ML estimates for materials that may not exist (not calculations).

Formula; Symmetry; Case; Functional; Remark; Result
NaSbO₃/SrZrO₃ heterojunction, (001) orientation, at the in-plane lattice constant of Ba₀.₅Pb₀.₅TiO₃; -; -; an ML model of a dielectric-dependent hybrid with spin–orbit coupling; this method failed a lab check; conduction band offset Ec(second layer) − Ec(first layer) 3.19 eV
crystalline CaTi on amorphous SiO2; -; -; ML-DFT (r2SCAN); a learned potential made the glass; unrelaxed work of separation 3.39 J m-2
SrZnPF; P4/nmm; Pr on Sr's site; ML-r2SCAN with HSE06 band edges; "further charges may be stable; 4f levels left out"; (+1/0) thermodynamic transition level above the valence band edge 1.67 eV
a-Mo₀.₆₇P₀.₃₃; -; -; ML-DFT (r2SCAN); a learned potential made the glass; ΔEf -0.23 eV per atom
tetragonal LaLuCo₂C₂(112) slab; P4̄m2, #115; -; ML-DFT (r2SCAN); -; surface energy σ 1.66 J m-2
orthorhombic Ca₅ScZn₆; Cmmm, #65; V_Sc migration, path: the easiest; ML-r2SCAN on a learned potential's paths; -; migration energy 1.15 eV
Ti4MnInPAl; Pmmm; (210) surface; ML-DFT (r2SCAN); -; work function φ 4.20 eV
tetragonal HfZr₃O₈(001) slab; I4̄2m, #121; from the bulk band edges; ML-DFT (r2SCAN); -; E_vac − E_VBM 8.24 eV